Al18Cr3In3Fe7 (C2, No. 5), neutral aluminum vacancy (VAl), in the aluminum-rich limit by ML-r²SCAN -> energy of formation 1.23 eV
Zn2AlSbS2 (Cmc2_1, No. 36), neutral sulfur vacancy (VS), in the sulfur-rich limit by ML-r²SCAN -> energy of formation 3.86 eV
Mo2SeS3 (P3m1, No. 156), neutral molybdenum vacancy (VMo), in the molybdenum-rich limit by ML-r2SCAN+rVV10 -> energy of formation 6.76 eV
LaAlO3 (lanthanum aluminum oxide) (R-3c, No. 167), neutral lanthanum vacancy (VLa), in the lanthanum-rich limit by ML-r²SCAN -> energy of formation 13.61 eV